# Predictions of a model fitted to DFT (not calculations)

ML-r2SCAN+U predicts that Cu5 Mn1 O13 Y6 (space group I4_1cd) has a predicted bandgap energy of 0.39 eV.
ML-r2SCAN gives Rh1 Ru1 V6 (space group Cmmm) a predicted bandgap energy of 0.00 eV.
ML-r2SCAN+U gives B1 H3 Mn8 Na2 O45 Si15 Sr6 (space group P1) a predicted bandgap energy of 3.18 eV.
ML-revTPSS predicts that Ga1 Nb12 Pb2 Pt1 (space group Cmm2) has a predicted bandgap energy of 0.00 eV.
ML-r2SCAN predicts that Ca7 Cr1 S72 (space group C2) has a predicted bandgap energy of 0.74 eV.
ML-r2SCAN+U gives Ba1 F9 K3 Ni2 (space group P-3m1) a predicted bandgap energy of 5.31 eV.
ML-r2SCAN predicts that Ba4 Cl17 Sc3 (space group P1) has a predicted bandgap energy of 3.99 eV.
ML-r2SCAN predicts that Li1 Nb1 Zn6 (space group Fm-3m) has a predicted bandgap energy of 0.00 eV.